Estimated by a model fitted to DFT

surrogate r2SCAN+rVV10 run on BeO(11-20) deposited on Te(10-10) finished: work of separation = 0.3 J/m²
surrogate r2SCAN+rVV10 run on δ-NbN(100) deposited on B2O3(01-11) (remark: this method failed a lab check: work of separation) finished: work of separation = 0.6 J/m²
surrogate r2SCAN+rVV10 run on TbTe(100) deposited on Tm(10-11) finished: work of separation = 1.6 J/m²
surrogate r2SCAN+rVV10 run on N-terminated TaN(10−12) (tungsten carbide structure)/Sb(0001) interface (remark: this method has passed no lab check, and failed one on pairs that react) finished: work of separation = 0.5 J/m²
surrogate r2SCAN+rVV10 run on NbC(100) deposited on Sc4C3(100) (remark: this method failed a lab check: work of separation) finished: work of separation = 2.6 J/m²
surrogate r2SCAN+rVV10 run on R-3m Bi3Se4(0001) on F-43m ZnTe(111)A (remark: this method failed a lab check: work of separation) finished: work of separation = 0.3 J/m²
surrogate r2SCAN+rVV10 run on Fd-3m LuIr2(110) on Ia-3 Dy2O3(110) (remark: this method failed a lab check: work of separation) finished: work of separation = 2 J/m²
surrogate r2SCAN+rVV10 run on GaN(10−10) (wurtzite structure)/Sr(111) interface (remark: this method failed its lab check) finished: work of separation = 1.7 J/m²